Learned estimates of DFT results for real and hypothetical materials

At the ML-HSE06 + spin-orbit coupling level, the Ga₀.₁₂₅Al₀.₈₇₅N/Al₀.₉₃₇₅In₀.₀₆₂₅N interface grown on GaN(0001) (remark: this method failed a lab check) shows a conduction band offset (second layer relative to the first layer) of -0.2 eV. According to ML-HSE06 + spin-orbit coupling, the GaSb₀.₆₈₇₅As₀.₃₁₂₅/Ga₀.₉₃₇₅In₀.₀₆₂₅Sb interface grown on GaAs(001) (remark: this method failed a lab check) has a conduction band offset (second layer relative to the first layer) of -0.1 eV. At the ML-HSE06 + spin-orbit coupling level, Al0.5625Ga0.4375P/Al0.5Ga0.5As0.0625P0.9375 on In0.3125Ga0.6875P(001) (remark: this method failed a lab check) shows a conduction band offset (second layer relative to the first layer) of 0.1 eV. At the ML-HSE06 + spin-orbit coupling level, the Ga₀.₅₆₂₅Al₀.₄₃₇₅As/Ga₀.₃₁₂₅In₀.₆₈₇₅P interface grown on GaAs(001) (remark: this method failed a lab check) shows a conduction band offset (second layer relative to the first layer) of -0.4 eV. According to ML-HSE06 + spin-orbit coupling, the Ga₀.₃₁₂₅Al₀.₆₈₇₅N/Al₀.₇₅In₀.₂₅N interface grown on Al₀.₆₂₅Ga₀.₃₇₅N(0001) (remark: this method failed a lab check) has a conduction band offset (second layer relative to the first layer) of -0.9 eV. According to ML-HSE06 + spin-orbit coupling, the Al₀.₂₅In₀.₇₅As/In₀.₂₅Al₀.₇₅As₀.₆₈₇₅Sb₀.₃₁₂₅ interface grown on InP(001) (remark: this method failed a lab check) has a conduction band offset (second layer relative to the first layer) of 0.8 eV. At the ML-HSE06 + spin-orbit coupling level, the Ga₀.₅In₀.₅Sb/GaSb₀.₄₃₇₅As₀.₅₆₂₅ interface grown on In₀.₂₅Al₀.₇₅Sb(001) (remark: this method failed a lab check) shows a conduction band offset (second layer relative to the first layer) of -0.4 eV. According to ML-HSE06 + spin-orbit coupling, the GaSb₀.₅₆₂₅As₀.₄₃₇₅/AlSb interface grown on InP(110) (remark: this method failed a lab check) has a conduction band offset (second layer relative to the first layer) of 0.2 eV. At the ML-HSE06 + spin-orbit coupling level, the Ge₀.₀₆₂₅Si₀.₉₃₇₅/Si₀.₄₆₈₇₅Ge₀.₄₃₇₅Sn₀.₀₉₃₇₅ interface grown on Si₀.₂₅Ge₀.₇₅(001) (remark: this method failed a lab check) shows a conduction band offset (second layer relative to the first layer) of 0.5 eV. According to ML-HSE06 + spin-orbit coupling, the InAs/Cd₀.₁₈₇₅Zn₀.₈₁₂₅Te interface grown on GaSb(001) (remark: this method failed a lab check) has a conduction band offset (second layer relative to the first layer) of 1.4 eV. At the ML-HSE06 + spin-orbit coupling level, the Ga₀.₉₃₇₅Al₀.₀₆₂₅As/GaAs interface grown on In₀.₃₇₅Ga₀.₆₂₅As(001) (remark: this method failed a lab check) shows a conduction band offset (second layer relative to the first layer) of 0.0 eV. According to ML-HSE06 + spin-orbit coupling, the Al₀.₁₈₇₅In₀.₈₁₂₅As/In₀.₁₈₇₅Al₀.₃₇₅Ga₀.₄₃₇₅As interface grown on Al₀.₃₇₅Ga₀.₆₂₅As(001) (remark: this method failed a lab check) has a conduction band offset (second layer relative to the first layer) of 0.5 eV. According to ML-HSE06 + spin-orbit coupling, the InAs/Zn₀.₇₅Mg₀.₂₅S₀.₁₈₇₅Se₀.₈₁₂₅ interface grown on GaSb(001) (remark: this method failed a lab check) has a conduction band offset (second layer relative to the first layer) of 0.8 eV. According to ML-HSE06 + spin-orbit coupling, the Ge/Mg₀.₁₈₇₅Zn₀.₈₁₂₅Se interface grown on AlAs₀.₉₃₇₅P₀.₀₆₂₅(001) (remark: this method failed a lab check) has a conduction band offset (second layer relative to the first layer) of 0.1 eV. According to ML-HSE06 + spin-orbit coupling, Zn0.1875Mg0.8125Se/AlP on GaSb(001) (remark: this method failed a lab check) has a conduction band offset (second layer relative to the first layer) of -0.6 eV. At the ML-HSE06 + spin-orbit coupling level, the GaSb/Al₀.₅In₀.₅As interface grown on GaSb(001) (remark: this method failed a lab check) shows a conduction band offset (second layer relative to the first layer) of -0.3 eV. At the ML-HSE06 + spin-orbit coupling level, the Ga₀.₉₃₇₅In₀.₀₆₂₅N/Ga₀.₈₇₅Al₀.₁₂₅N interface grown on Mg₀.₀₆₂₅Zn₀.₉₃₇₅O(0001) (remark: this method failed a lab check) shows a conduction band offset (second layer relative to the first layer) of 0.3 eV. At the ML-HSE06 + spin-orbit coupling level, the Ge₀.₄₃₇₅Si₀.₅₆₂₅/Ge₀.₂₅Si₀.₇₅ interface grown on Si₀.₇₁₈₇₅Ge₀.₂₈₁₂₅(001) (remark: this method failed a lab check) shows a conduction band offset (second layer relative to the first layer) of -0.1 eV. According to ML-HSE06 + spin-orbit coupling, Al0.6875Ga0.3125P/Hg0.25Zn0.625Cd0.125S0.5Te0.5 on In0.32Ga0.68As(110) (remark: this method failed a lab check) has a conduction band offset (second layer relative to the first layer) of -0.2 eV. At the ML-HSE06 + spin-orbit coupling level, the ZnTe₀.₃₇₅Se₀.₆₂₅/In₀.₂₅Al₀.₇₅As₀.₅Sb₀.₅ interface grown on InP(110) (remark: this method failed a lab check) shows a conduction band offset (second layer relative to the first layer) of 0.3 eV. At the ML-HSE06 + spin-orbit coupling level, the Mg₀.₅Cd₀.₅Te/Mg₀.₄₃₇₅Cd₀.₅₆₂₅Te interface grown on CdTe(001) (remark: this method failed a lab check) shows a conduction band offset (second layer relative to the first layer) of -0.1 eV. According to ML-HSE06 + spin-orbit coupling, the AlSb/In₀.₀₆₂₅Al₀.₁₈₇₅Ga₀.₇₅Sb interface grown on GaSb(001) (remark: this method failed a lab check) has a conduction band offset (second layer relative to the first layer) of -0.3 eV. At the ML-HSE06 + spin-orbit coupling level, the In₀.₅Al₀.₃₁₂₅Ga₀.₁₈₇₅As/Cd₀.₃₁₂₅Mg₀.₆₈₇₅S₀.₀₆₂₅Se₀.₉₃₇₅ interface grown on Al₀.₉₃₇₅Ga₀.₀₆₂₅As(001) (remark: this method failed a lab check) shows a conduction band offset (second layer relative to the first layer) of 0.1 eV. According to ML-HSE06 + spin-orbit coupling, the GaSb₀.₉₃₇₅As₀.₀₆₂₅/In₀.₄₃₇₅Al₀.₅Ga₀.₀₆₂₅As₀.₇₅P₀.₂₅ interface grown on In₀.₃₇₅Al₀.₆₂₅As(001) (remark: this method failed a lab check) has a conduction band offset (second layer relative to the first layer) of -0.2 eV.